These calculated values have been blurred a little, so none is exact

Calculations on Ca_La–Ca_La in rhombohedral lanthanum aluminium oxide in No. 167 with approximate HSE06 yield a transition level above valence band (0/-1) of 0.43 eV.

With approximate HSE06, we obtain for Al_Si–Si_Hf in zircon-type hafnium(IV) silicate (remark: Al_Si–Si_Hf(+1) can rearrange into a lower defect; Al_Si–Si_Hf can rearrange into a lower defect; the host may rearrange around Al_Si–Si_Hf(+1)) a transition level above valence band (+1/0) of 0.31 eV.

With approximate HSE06, we obtain for Ga_Al–N_O in α-aluminum(III) oxide in No. 167 a transition level above valence band (+2/+1) of 0.95 eV.

Calculations on Al_Ga–N_O in β-gallium sesquioxide in No. 12 with approximate HSE06 yield a transition level above valence band (+1/0) of 1.83 eV.

Calculations on O on C's site next to a vacancy of C in 4H-SiC in P63mc with approximate HSE06 yield a transition level above valence band (0/-1) of 3.33 eV.

With approximate HSE06, we obtain for Y_Al–Vac_Al in wurtzite aluminium nitride in No. 186 (remark: Y_Al–v_Al can rearrange into a lower defect) a transition level above valence band (0/-1) of 1.79 eV.

With approximate HSE06, we obtain for Vac_O–Vac_O in α-quartz germanium(IV) oxide (remark: v_O–v_O(+4) may not be converged; v_O–v_O(+2) may not be converged) a transition level above valence band (+4/+2) of 2.45 eV.

Calculations on Ba_Hf–Y_Hf in monoclinic hafnium(IV) oxide with approximate HSE06 (remark: Ba_Hf–Y_Hf(0) has rearranged away from the named sites; the host may rearrange around Ba_Hf–Y_Hf(0); Ba_Hf–Y_Hf(-1) has rearranged away from the named sites; the host may rearrange around Ba_Hf–Y_Hf(-1)) yield a transition level above valence band (0/-1) of 0.92 eV.